Rough figures, taken from calculations and perturbed at random

Formula; Case; Functional; Remark; Transition level ε(+4/+2) measured down from the CBM [eV]
m-hafnia; complex of a sulfur substitutional on oxygen and a carbon substitutional on oxygen (SO–CO); approximate HSE06; "C_O–S_O(+4) may not be converged; a level of C_O–S_O may be missing"; 3.14